# Estimates from a network trained on simulations for real and hypothetical materials (not simulated directly)

We ran ML-r2SCAN+rVV10 with HSE06 band edges on Fm$\bar{3}$m Na$_2$S(111) deposited on Fm$\bar{3}$m Zn$_2$C(111) and found that its valence band offset (Na$_2$S relative to Zn$_2$C) is -2.48 eV. When Pca2$_1$ ZrO$_2$(100) deposited on P4$_2$/mnm GeO$_2$(100), coincidence cell 2 is calculated with ML-r2SCAN+rVV10 with HSE06 band edges, the valence band offset (ZrO$_2$ relative to GeO$_2$) is -0.06 eV. When P4$_2$/mmc PtS(101) deposited on Pm$\bar{3}$m SrTiO$_3$(110) is calculated with ML-r2SCAN+rVV10 with HSE06 band edges, the valence band offset (PtS relative to SrTiO$_3$) is 2.30 eV. We ran ML-r2SCAN+rVV10 with HSE06 band edges on P4$_2$/mnm MgF$_2$(100) deposited on I$\bar{4}$2d CuGaSe$_2$(110) and found that its valence band offset (MgF$_2$ relative to CuGaSe$_2$) is -6.15 eV.